Estimates, from a fitted model

Each compound, then its ML-estimated thermal conductivity [W/(m K)]
Ca2.88Sr0.03Fe0.072Mn0.018Si3Al2O12: 6.8
Mg8Sn3Si: 3.84
Ir0.29Fe0.29Rh0.36Se2: 2.94
NbCu3Se0.52S3.48: 2.83
Mn0.3Sn0.7O2: 21.5
Eu3TaO7: 1.91
cubic Lu3In5O12 (Ia-3d): 6.9
AgBiTi2O6: 1.36
Sr3N2: 2.41
TiPdSn: 7.9
rhombohedral Cs2LiI3 (R-3): 0.52
triclinic AlC4F4H2O12Rb7 (P-1): 0.86
MgRh2N2: 17.4
Al0.8Ga1.2O3: 9.8
SnTe5: 4.67
GeNiCo2: 29.1
Eu3AlBi3: 1.03
SrBaBiO3F: 1.14
NaBiSeO: 0.92
Zr0.4Ti0.6CoSb: 13.0
Cs9Al2Sb5: 0.479
Bi2S2O7: 1.37
Bi3NbO7: 0.88
Na2Ba3P4O14: 1.44
CuCo0.6Sn1.4S4: 1.04
SrCa2Sb2: 2.97
CoTaO4: 5.3
In0.1P0.9: 3.71
PrSe2SbO: 1.44
Sc4Ge5C2: 20.9
Mg2Ge0.18Si0.82: 4.19
ScAgSe2: 1.08